{"compound": "TlPt₂Se₃", "space_group": "P3̄m1, trigonal", "method": "ML-r2SCAN meta-GGA", "r2SCAN band gap without spin-orbit coupling [eV]": 0.58}